Machine-learning estimates for materials that may not exist (not first-principles results):

ML-r2SCAN meta-GGA run on Cr5Fe7Co12 [R32] finished: formation energy from the elements = 0.09 eV/atom
ML-r2SCAN meta-GGA run on LiLaAlZn(010) slab [Cmcm] finished: E_vac − EF = 2.71 eV
ML-r2SCAN+rVV10 run on cobalt distannide (101)/AlGaN2(100) [wurtzite (11-20)] junction (remark: this method failed a lab check) finished: interface separation energy = 1.31 J/m^2
ML-r2SCAN+rVV10 with HSE06 band edges run on lanthanum borate (101)/gold(I) bromide (001) interface finished: VBO (LaBO3 − AuBr) = -0.97 eV
ML-r2SCAN+rVV10 run on Sr2PdH4(10-2) slab [P2_1/c] finished: ionization potential (IP) = 3.57 eV
ML-r2SCAN meta-GGA run on ZnInAg6Hg4 [P2_1/m] finished: shear modulus G = 15.0 GPa
ML-r2SCAN meta-GGA run on crystalline Tl3MoC4 on amorphous Al2O3 (remark: a learned potential made the glass) finished: unrelaxed interfacial separation energy per unit area = 0.74 J/m^2
an ML model of a learned potential run on a-SiLaON (32 at.% Si, 3.6 at.% La, 54.8 at.% O and 9.7 at.% N) finished: density ρ = 2.80 g/cm³
ML-r2SCAN meta-GGA run on double perovskite Sr2NdSbO6 finished: static relative permittivity = 17.7
ML-r2SCAN+rVV10 run on tin dioxide (101) with an antimony(0001) overlayer (remark: this method failed a lab check) finished: work of interfacial separation per unit area = 0.62 J/m^2
ML-HSE06+SOC run on InAs0.6875P0.3125/In0.9375Ga0.0625P interface, strained to In0.875Al0.125P (001) (remark: this method failed a lab check) finished: CBO (In0.9375Ga0.0625P − InAs0.6875P0.3125) = 0.33 eV
ML-r2SCAN+rVV10 run on YMn6Ge6 [Immm] finished: bulk modulus B0 = 107 GPa
ML-r2SCAN+U+rVV10 run on TlV2Cl8 [C2/m] finished: free-carrier plasma frequency = 0.75 eV
ML-r2SCAN meta-GGA run on CaReFe [Amm2] finished: predicted bandgap energy = 0.00 eV
ML-RPBE run on Sc5Se6S2(0001) slab [R-3m] finished: RPBE adsorption energy of H = 0.08 eV
ML-r2SCAN+rVV10 run on zinc telluride (110)/rhombohedral alumina(01-12) junction (remark: this method failed a lab check) finished: interface separation energy = 0.41 J/m^2